# Output of a DFT surrogate for real and hypothetical materials

ML-r2SCAN shifted to the HSE06 gap + SOC predicts that Rb$_3$AuBi$_2$O$_6$ (P$\bar{4}$2m, No. 111) has an ideal PCE at 0.5 μm absorber thickness (direct transitions only) of 5.4 %.
ML-r2SCAN+rVV10 shifted to the HSE06 gap gives HgZn$_2$Te$_3$ (Cc, No. 9) an ideal PCE at 0.5 μm absorber thickness (direct transitions only) of 29.7 %.
ML-r2SCAN+rVV10 shifted to the HSE06 gap gives Ba$_2$TiSe$_4$ (P2$_1$/m, No. 11) an ideal PCE at 0.5 μm absorber thickness (direct transitions only) of 6.0 %.
ML-r2SCAN+rVV10 shifted to the HSE06 gap gives Rb$_4$UGe$_2$Cl$_{12}$F$_3$ (R3, No. 146) an ideal PCE at 0.5 μm absorber thickness (direct transitions only) of 2.4 %.
ML-r2SCAN+rVV10 shifted to the HSE06 gap predicts that BeSnSbAs (R3m) has an ideal PCE at 0.5 μm absorber thickness (direct transitions only) of 7.6 %.
ML-r2SCAN shifted to the HSE06 gap predicts that Hf$_2$N$_2$Se (P$\bar{3}$m1, No. 164) has an ideal PCE at 0.5 μm absorber thickness (direct transitions only) of 0.6 %.
ML-r2SCAN+rVV10 shifted to the HSE06 gap gives K3LiTb4Cr8O32 (P1) an ideal PCE at 0.5 μm absorber thickness (direct transitions only) of 0.3 %.
ML-r2SCAN+rVV10 shifted to the HSE06 gap gives KLi2GdF6 (R3) an ideal PCE at 0.5 μm absorber thickness (direct transitions only) of 0.0 %.
ML-r2SCAN shifted to the HSE06 gap predicts that RbSmP$_4$O$_{12}$ (C2/c, No. 15) has an ideal PCE at 0.5 μm absorber thickness (direct transitions only) of 0.0 %.
ML-r2SCAN+rVV10 shifted to the HSE06 gap gives Cs2CeHfAg2Se6 (Pnma) an ideal PCE at 0.5 μm absorber thickness (direct transitions only) of 25.1 %.
ML-r2SCAN+rVV10 shifted to the HSE06 gap gives Rb$_2$UNp$_2$Te$_6$ (C2/m, No. 12) an ideal PCE at 0.5 μm absorber thickness (direct transitions only) of 24.5 %.
ML-r2SCAN shifted to the HSE06 gap + SOC gives Fr$_6$RbSr$_3$BiAt$_6$Br$_{10}$ (P3m1, No. 156) an ideal PCE at 0.5 μm absorber thickness (direct transitions only) of 10.1 %.
ML-r2SCAN+U shifted to the HSE06 gap predicts that MgCuMn$_3$O$_8$ (C2/m, No. 12) has an ideal PCE at 0.5 μm absorber thickness (direct transitions only) of 2.9 %.
ML-r2SCAN shifted to the HSE06 gap predicts that K$_2$SiN$_2$ (Ibam, No. 72) has an ideal PCE at 0.5 μm absorber thickness (direct transitions only) of 0.1 %.
ML-r2SCAN shifted to the HSE06 gap gives NbSbO4 (Cmc21) an ideal PCE at 0.5 μm absorber thickness (direct transitions only) of 0.2 %.
ML-r2SCAN+rVV10 shifted to the HSE06 gap gives P3HAuXe2F14 (P-1) an ideal PCE at 0.5 μm absorber thickness (direct transitions only) of 1.5 %.
ML-r2SCAN+U shifted to the HSE06 gap predicts that NaCrZr$_2$F$_{11}$ (Cm, No. 8) has an ideal PCE at 0.5 μm absorber thickness (direct transitions only) of 0.2 %.
ML-r2SCAN shifted to the HSE06 gap predicts that Ba$_5$Te$_2$O$_4$Se$_8$ (Cmce, No. 64) has an ideal PCE at 0.5 μm absorber thickness (direct transitions only) of 22.5 %.
ML-r2SCAN shifted to the HSE06 gap gives K2Rb3TlInF9 (Pm) an ideal PCE at 0.5 μm absorber thickness (direct transitions only) of 0.0 %.
ML-r2SCAN+U+rVV10 shifted to the HSE06 gap predicts that Cs$_2$MnBr$_6$ (P2$_1$/c, No. 14) has an ideal PCE at 0.5 μm absorber thickness (direct transitions only) of 23.9 %.
ML-r2SCAN shifted to the HSE06 gap gives GdCoO$_3$ (Cmcm, No. 63) an ideal PCE at 0.5 μm absorber thickness (direct transitions only) of 2.7 %.
ML-r2SCAN shifted to the HSE06 gap predicts that Rb$_2$Cd$_2$PoO$_6$ (C2/m, No. 12) has an ideal PCE at 0.5 μm absorber thickness (direct transitions only) of 3.6 %.
ML-r2SCAN shifted to the HSE06 gap predicts that BaBiVO5 (P-1) has an ideal PCE at 0.5 μm absorber thickness (direct transitions only) of 0.0 %.
ML-r2SCAN+rVV10 shifted to the HSE06 gap predicts that triclinic vanadium tungsten sulfide (VWS8) (No. 1) has an ideal PCE at 0.5 μm absorber thickness (direct transitions only) of 19.0 %.
ML-r2SCAN+rVV10 shifted to the HSE06 gap predicts that Bi$_2$Te$_2$O (P2$_1$/m, No. 11) has an ideal PCE at 0.5 μm absorber thickness (direct transitions only) of 16.5 %.
ML-r2SCAN+rVV10 shifted to the HSE06 gap gives C$_{12}$H$_{10}$Cl$_2$N$_2$O$_2$ (P$\bar{1}$, No. 2) an ideal PCE at 0.5 μm absorber thickness (direct transitions only) of 0.3 %.
ML-r2SCAN+rVV10 shifted to the HSE06 gap gives Ca2YCuSe4 (Cmcm) an ideal PCE at 0.5 μm absorber thickness (direct transitions only) of 11.4 %.
ML-r2SCAN+U shifted to the HSE06 gap gives Cs$_3$Pu$_2$O$_7$ (Cmcm, No. 63) an ideal PCE at 0.5 μm absorber thickness (direct transitions only) of 13.5 %.
ML-r2SCAN shifted to the HSE06 gap predicts that Ba3(GaO3)(PO4) (P63mc) has an ideal PCE at 0.5 μm absorber thickness (direct transitions only) of 0.0 %.
ML-r2SCAN+U shifted to the HSE06 gap gives SrYCrO$_4$ (Pnma, No. 62) an ideal PCE at 0.5 μm absorber thickness (direct transitions only) of 0.0 %.
ML-r2SCAN+rVV10 shifted to the HSE06 gap predicts that Cs$_3$LaY$_2$S$_6$ (C2/m, No. 12) has an ideal PCE at 0.5 μm absorber thickness (direct transitions only) of 0.8 %.
ML-r2SCAN shifted to the HSE06 gap predicts that Bi(SeO$_3$)H (Pnma, No. 62) has an ideal PCE at 0.5 μm absorber thickness (direct transitions only) of 0.1 %.